Machine-learning estimates, not calculations

ML-predicted r2SCAN+rVV10 predicts that the tetragonal YSi2 (001)/rutile IrO2 (101) interface has a work of separation of 3.93 J/m².
ML-predicted r2SCAN+rVV10 predicts that Fm-3m Pd(111) on P63/mmc SrCuAs(10-10) (remark: this method failed a lab check: work of separation) has a work of separation of 1.91 J/m².
ML-predicted r2SCAN+rVV10 predicts that Fd-3m HfW2(100) on Fd-3m NdPt2(100) has a work of separation of 5.2 J/m².
ML-predicted r2SCAN+rVV10 predicts that the tetragonal TiH2 (101)/tetragonal Pt3Ge (101) interface has a work of separation of 2.64 J/m².
ML-predicted r2SCAN+rVV10 predicts that the tetragonal LaCuOS (101)/zircon-type ZrSiO4 (110) interface has a work of separation of 0.76 J/m².
ML-predicted r2SCAN+rVV10 gives I4/mcm Ta5Si3(110) on Pm-3m RuAl(110) a work of separation of 4.62 J/m².
ML-predicted r2SCAN+rVV10 gives the cubic Mo3Ga (100)/4H-CdBr2 (0001) [4H polytype] interface (remark: this method failed a lab check: work of separation) a work of separation of 0.63 J/m².
ML-predicted r2SCAN+rVV10 gives the cubic LaRu2 (111)/L12 NbRh3 (111) interface a work of separation of 3.53 J/m².
ML-predicted r2SCAN+rVV10 predicts that Pd(001) on TiAl-ended Ti3AlC(001) (antiperovskite structure) (remark: this method has passed no lab check, and failed one on pairs that react) has a work of separation of 4.51 J/m².
ML-predicted r2SCAN+rVV10 predicts that the hexagonal Ru (10-10)/hexagonal GaN (10-10) interface (remark: this method failed a lab check: work of separation) has a work of separation of 2.76 J/m².
ML-predicted r2SCAN+rVV10 predicts that the L12 Ni3Si (110)/tetragonal Mn2Au (110) interface has a work of separation of 3.67 J/m².
ML-predicted r2SCAN+rVV10 predicts that the hexagonal MoC (10-11)/fcc Au (100) interface has a work of separation of 2.95 J/m².
ML-predicted r2SCAN+rVV10 gives Fm-3m Al(100) on Fm-3m Ag(111) a work of separation of 2.08 J/m².
ML-predicted r2SCAN+rVV10 predicts that I4/mcm Zr2Si(001) on P63/mmc InGaO3(10-12) (remark: this method failed a lab check: work of separation) has a work of separation of 4.59 J/m².
ML-predicted r2SCAN+rVV10 predicts that Cmc21 Ag2GeS3(010) on Pbam Ca2SnO4(010) has a work of separation of 1.14 J/m².
ML-predicted r2SCAN+rVV10 gives Fm-3m Ir2P(111) on Pm-3m Pd3Sn(100) a work of separation of 3.4 J/m².